Estimates from a network trained on simulations for known or invented materials.

[ML-r2SCAN+rVV10] Ge1 O2 Se1 (Cmcm): reflectance at 450 nm = 29.5 %